At the ML-HSE06 + SOC level, the interface of In₀.₅Al₀.₅As with InAs₀.₅P₀.₅ (substrate: InP(001)) (remark: this method failed a lab check) shows a conduction band offset of the second layer with respect to the first layer of -0.5 eV.
At the ML-HSE06 + SOC level, the interface of In₀.₉₃₇₅Ga₀.₀₆₂₅As₀.₉₃₇₅P₀.₀₆₂₅ with In₀.₆₂₅Ga₀.₃₇₅As (substrate: InAs(001)) (remark: this method failed a lab check) shows a conduction band offset of the second layer with respect to the first layer of 0.0 eV.
According to ML-HSE06 + SOC, the interface of aluminum phosphide with In₀.₁₂₅Al₀.₄₃₇₅Ga₀.₄₃₇₅P (substrate: GaAs(001)) (remark: this method failed a lab check) has a conduction band offset of the second layer with respect to the first layer of 0.3 eV.
According to ML-HSE06 + SOC, In0.625Ga0.375As0.1875P0.8125/In0.875Ga0.125P on InP(001) (remark: this method failed a lab check) has a conduction band offset of the second layer with respect to the first layer of 0.0 eV.
According to ML-HSE06 + SOC, the interface of zinc telluride with InP₀.₈₇₅Sb₀.₁₂₅ (substrate: InAs(001)) (remark: this method failed a lab check) has a conduction band offset of the second layer with respect to the first layer of -1.2 eV.
According to ML-HSE06 + SOC, the interface of indium arsenide with Ge₀.₉₃₇₅Sn₀.₀₆₂₅ (substrate: AlSb(001)) (remark: this method failed a lab check) has a conduction band offset of the second layer with respect to the first layer of 0.0 eV.
At the ML-HSE06 + SOC level, the interface of Zn₀.₂₅Cd₀.₇₅Se with Al₀.₄₃₇₅Ga₀.₅₆₂₅As₀.₂₅Sb₀.₇₅ (substrate: GaAs₀.₁₈₇₅Sb₀.₈₁₂₅(001)) (remark: this method failed a lab check) shows a conduction band offset of the second layer with respect to the first layer of 0.9 eV.
At the ML-HSE06 + SOC level, the interface of Si₀.₅₃₁₂₅Ge₀.₄₆₈₇₅ with gallium arsenide (substrate: Ge(001)) (remark: this method failed a lab check) shows a conduction band offset of the second layer with respect to the first layer of 0.3 eV.
At the ML-HSE06 + SOC level, the interface of Si₀.₅Ge₀.₅ with ZnS₀.₇₅Se₀.₀₆₂₅Te₀.₁₈₇₅ (substrate: Si₀.₅Ge₀.₅(001)) (remark: this method failed a lab check) shows a conduction band offset of the second layer with respect to the first layer of 0.2 eV.
At the ML-HSE06 + SOC level, the interface of gallium antimonide with Hg₀.₁₈₇₅Cd₀.₈₁₂₅Se (substrate: InAs(110)) (remark: this method failed a lab check) shows a conduction band offset of the second layer with respect to the first layer of -0.9 eV.
According to ML-HSE06 + SOC, the interface of gallium arsenide with Hg₀.₅Mg₀.₅S (substrate: InP(001)) (remark: this method failed a lab check) has a conduction band offset of the second layer with respect to the first layer of -0.2 eV.
At the ML-HSE06 + SOC level, the interface of aluminum nitride with In₀.₂₅Al₀.₁₈₇₅Ga₀.₅₆₂₅N (substrate: GaN(0001)) (remark: this method failed a lab check) shows a conduction band offset of the second layer with respect to the first layer of -1.6 eV.
According to ML-HSE06 + SOC, MgS0.625Te0.375/AlAs0.125P0.875 on InP(001) (remark: this method failed a lab check) has a conduction band offset of the second layer with respect to the first layer of -0.8 eV.
According to ML-HSE06 + SOC, the interface of In₀.₉₃₇₅Ga₀.₀₆₂₅As with In₀.₉₃₇₅Ga₀.₀₆₂₅P₀.₃₁₂₅Sb₀.₆₈₇₅ (substrate: InP(001)) (remark: this method failed a lab check) has a conduction band offset of the second layer with respect to the first layer of 0.5 eV.
According to ML-HSE06 + SOC, the interface of Zn₀.₆₂₅Mg₀.₃₇₅S₀.₈₇₅Se₀.₁₂₅ with zinc selenide (substrate: InP(001)) (remark: this method failed a lab check) has a conduction band offset of the second layer with respect to the first layer of -0.3 eV.
According to ML-HSE06 + SOC, the interface of Al₀.₃₁₂₅Ga₀.₆₈₇₅As₀.₅P₀.₅ with gallium antimonide (substrate: In₀.₂₇₇Al₀.₇₂₃As(110)) (remark: this method failed a lab check) has a conduction band offset of the second layer with respect to the first layer of 0.0 eV.
At the ML-HSE06 + SOC level, In0.6875Ga0.3125As/In0.625Ga0.375P on GaAs(001) (remark: this method failed a lab check) shows a conduction band offset of the second layer with respect to the first layer of 0.6 eV.
At the ML-HSE06 + SOC level, the interface of In₀.₄₃₇₅Ga₀.₅₆₂₅As with Al₀.₁₂₅Ga₀.₈₇₅P (substrate: In₀.₂₅Al₀.₇₅As(001)) (remark: this method failed a lab check) shows a conduction band offset of the second layer with respect to the first layer of 0.3 eV.
At the ML-HSE06 + SOC level, the interface of gallium arsenide with In₀.₁₈₇₅Al₀.₃₇₅Ga₀.₄₃₇₅P (substrate: GaAs(001)) (remark: this method failed a lab check) shows a conduction band offset of the second layer with respect to the first layer of 0.1 eV.
At the ML-HSE06 + SOC level, the interface of InP₀.₉₃₇₅Sb₀.₀₆₂₅ with Si₀.₂₈₁₂₅Ge₀.₇₁₈₇₅ (substrate: InP(001)) (remark: this method failed a lab check) shows a conduction band offset of the second layer with respect to the first layer of -0.1 eV.
At the ML-HSE06 + SOC level, the interface of In₀.₁₈₇₅Al₀.₈₁₂₅As with In₀.₄₃₇₅Al₀.₃₇₅Ga₀.₁₈₇₅As (substrate: InP(001)) (remark: this method failed a lab check) shows a conduction band offset of the second layer with respect to the first layer of -0.4 eV.
According to ML-HSE06 + SOC, GaAs0.1875P0.75Sb0.0625/In0.5Al0.5As0.625P0.375 on AlP(001) (remark: this method failed a lab check) has a conduction band offset of the second layer with respect to the first layer of -0.4 eV.
At the ML-HSE06 + SOC level, the interface of gallium nitride with Mg₀.₁₂₅Zn₀.₈₇₅O (substrate: ZnO(0001)) (remark: this method failed a lab check) shows a conduction band offset of the second layer with respect to the first layer of -0.2 eV.
According to ML-HSE06 + SOC, In0.9375Al0.0625As0.875Sb0.125/Hg0.625Cd0.375S0.0625Te0.9375 on CdTe(001) (remark: this method failed a lab check) has a conduction band offset of the second layer with respect to the first layer of 0.2 eV.
According to ML-HSE06 + SOC, the interface of Cd₀.₁₂₅Mg₀.₈₇₅Te with Cd₀.₈₁₂₅Mg₀.₁₈₇₅Te (substrate: Zn₀.₅Mg₀.₅Te(110)) (remark: this method failed a lab check) has a conduction band offset of the second layer with respect to the first layer of -0.6 eV.
According to ML-HSE06 + SOC, In0.375Ga0.625As/Al0.6875Ga0.3125Sb on In0.875Al0.125P(001) (remark: this method failed a lab check) has a conduction band offset of the second layer with respect to the first layer of 0.8 eV.
According to ML-HSE06 + SOC, the interface of In₀.₇₅Ga₀.₂₅As₀.₅₆₂₅P₀.₄₃₇₅ with Si₀.₂₈₁₂₅Ge₀.₇₁₈₇₅ (substrate: InP(001)) (remark: this method failed a lab check) has a conduction band offset of the second layer with respect to the first layer of 0.1 eV.
At the ML-HSE06 + SOC level, the interface of In₀.₈₇₅Ga₀.₁₂₅P with Cd₀.₇₅Mg₀.₂₅Se₀.₉₃₇₅Te₀.₀₆₂₅ (substrate: ZnTe(001)) (remark: this method failed a lab check) shows a conduction band offset of the second layer with respect to the first layer of 0.1 eV.
According to ML-HSE06 + SOC, the interface of germanium with In₀.₄₃₇₅Ga₀.₅₆₂₅As (substrate: GaAs(001)) (remark: this method failed a lab check) has a conduction band offset of the second layer with respect to the first layer of -0.3 eV.
At the ML-HSE06 + SOC level, the interface of AlAs₀.₇₅P₀.₂₅ with Hg₀.₆₈₇₅Mg₀.₃₁₂₅S₀.₆₈₇₅Se₀.₃₁₂₅ (substrate: GaAs₀.₆₂₅Sb₀.₃₇₅(001)) (remark: this method failed a lab check) shows a conduction band offset of the second layer with respect to the first layer of -1.0 eV.
At the ML-HSE06 + SOC level, Hg0.125Zn0.875S0.125Se0.875/In0.1875Al0.8125As0.3125Sb0.6875 on GaAs(001) (remark: this method failed a lab check) shows a conduction band offset of the second layer with respect to the first layer of 0.2 eV.
According to ML-HSE06 + SOC, the interface of ZnS₀.₂₅Te₀.₇₅ with Al₀.₇₅Ga₀.₂₅As₀.₅Sb₀.₅ (substrate: In₀.₇₅Al₀.₂₅As(001)) (remark: this method failed a lab check) has a conduction band offset of the second layer with respect to the first layer of 0.1 eV.